Crystal	Space group	Case	Theory	Result
BiMo2F11	Ibam	(011) surface	ML-r²SCAN+U	ionization energy 7.51 eV
Mg2Ge3O8	R-3m, no. 166	-	ML-r²SCAN+U	electron band mass 0.34 m_e